Source of all values: a machine-learned model estimating the named method's output, not calculations or measurements. Some random noise has been added.

Using ML-predicted r²SCAN, we find that the dopant segregation energy for a single Pd interstitial at the junction of YPb2 and SiGe(110) (remark: an idealized interface) is -1.9 eV.
Property: segregation energy (negative when the best interface site is more stable than a site inside the semiconductor); system: S on a host lattice site at the plane of contact between RhSi and Si(001) (remark: an idealized interface); ML-predicted r²SCAN value: -1.8 eV.
Entry for an extra Au atom between lattice sites at the boundary between Si(001) and a film of Mo3Ge (remark: an idealized interface): ML-predicted r²SCAN energy of segregation (dopant at the optimal interface site minus dopant in the semiconductor) = -2.8 eV.
Next is interstitial Mn at the boundary between Si(001) and a film of LaGa2 (remark: an idealized interface), where ML-predicted r²SCAN puts the segregation energy (negative when the best interface site is more stable than a site inside the semiconductor) at -1.8 eV.
This section concerns interstitial Ag at the interface of TiCu2Al (relaxed from COD 1541231) on Si(111) (remark: an idealized interface), whose bulk-to-interface segregation energy in ML-predicted r²SCAN is -2.0 eV.
[ML-predicted r²SCAN] The minimum segregation energy (interface minus semiconductor interior, at the most favourable site) for the Be_Si substitutional defect placed at the NbN-on-Si(001) interface (remark: an idealized interface) is about -1.39 eV.
Modelling Mo at an interstitial site at an interface site in the amorphous Ta0.7La0.3O2.2/Si(001) stack (remark: an idealized interface; a learned potential made the glass) with ML-predicted r²SCAN, one finds that the bulk-to-interface transfer energy (dopant energy at the best interface site minus that in the semiconductor) is 0.2 eV.
We consider the Mo3Si/SiGe(110) heterointerface hosting Sn on the Si sublattice (remark: an idealized interface), for which the ML-predicted r²SCAN best-site segregation energy (interface minus semiconductor interior) is -0.5 eV.
Result for Sb on a host lattice site at the interface between Ta5Si3 and Si(111) (remark: an idealized interface), ML-predicted r²SCAN level, interface segregation energy (lowest-energy interface site minus semiconductor bulk site): about -0.7 eV.
For the dopant segregation energy for the Er/Si(111) interface with a single Hf interstitial (remark: an idealized interface), the ML-predicted r²SCAN value is about -0.9 eV.
The ML-predicted r²SCAN result for the segregation energy per dopant atom of interstitial Al at the junction of Cr3Ga (relaxed from COD 1524415) and Si(001) (remark: an idealized interface) is about -2.46 eV.
In this work, the dopant segregation energy (best interface site relative to the semiconductor interior, negative if the interface is preferred) for an interstitial Pd atom at an interface site in the Ni2Si/SiGe(001) stack (remark: an idealized interface) at the ML-predicted r²SCAN level is about -1.8 eV.
For S on the Ge sublattice at the boundary between Ge(001) and a film of Cr (remark: an idealized interface), we find the ML-predicted r²SCAN best-site segregation energy (interface minus semiconductor interior) to be -3.0 eV.
Within the ML-predicted r²SCAN approximation, the segregation energy (energy change on moving the dopant from inside the semiconductor to its most stable interface site) for ErGa3 (relaxed from COD 1525486) on Ge(001) with the N_i defect at the interface (remark: an idealized interface) takes the value -3.2 eV.
Result for the Ni (fcc)/Si(001) interface with P on a host lattice site (remark: an idealized interface), ML-predicted r²SCAN level, segregation energy (negative when the best interface site is more stable than a site inside the semiconductor): -0.7 eV.
ML-predicted r²SCAN puts the interface segregation energy (referenced to the dopant inside the semiconductor, negative if the best interface site attracts it) for a single B interstitial at the plane of contact between Sb and Si(111) (remark: an idealized interface) at -2.3 eV.
